Estimates, from a fitted model

Columns: ML-estimated band gap E_g [eV]; ML-estimated bulk modulus [gigapascals]; ML-estimated room-temperature thermal conductivity [W/(m K)]; ML-estimated Debye temperature [kelvins]
In0.92Ga0.08Br3 3.38, 14.0, 0.81, 130
NaZn4P3 1.44, 53, 2.52, 310
Mg8Sb3C2N13 3.29, 97, 5.8, 490
MgZn3HgSe5 1.92, 57, 1.17, 230
BeGaAsSe [R3m, #160] 2.48, 79, 20.7, 370
Bi1.9In0.1Se3 0.57, 40.5, 0.74, 170
Ce4Ni(SbS5)2 1.16, 60, 0.95, 270
Sr3La3B5O15 6.22, 111, 2.61, 440